These calculated values have been blurred a little, so none is exact.

The predicted E_seg at the most stable site for Cu with Fe in solid solution (450 K), using approximate r²SCAN, is about -0.21 eV.
Here the E_seg at the most stable site for Pt in hcp Co at 800 K is given by approximate r²SCAN as about -0.5 eV.
Result for Pd with Ru in solid solution (800 K), approximate r²SCAN level, E_seg at the most stable site: about -0.52 eV.
The approximate r²SCAN number for the E_seg at the most stable site of Al with Mg in solid solution (850 K) is -0.24 eV.
If you need the E_seg at the most stable site for Ni with Re in solid solution (450 K), approximate r²SCAN gives about -0.1 eV.
For a system consisting of Co with Sn in solid solution (400 K), the approximate r²SCAN E_seg at the most stable site is -0.81 eV.
In the approximate r²SCAN description of Mn in hcp Co at 850 K, the E_seg at the most stable site is about -0.21 eV.
We consider As in Ru at 550 K, for which the approximate r²SCAN E_seg at the most stable site is about -1.6 eV.
The table lists the approximate r²SCAN E_seg at the most stable site for Co with La in solid solution (650 K) as -3.38 eV.
The approximate r²SCAN functional places the E_seg at the most stable site for Co in W at 900 K at about -1.84 eV.
Within the approximate r²SCAN approximation, the E_seg at the most stable site for the In impurity in HCP Co at T = 600 K takes the value about -0.8 eV.
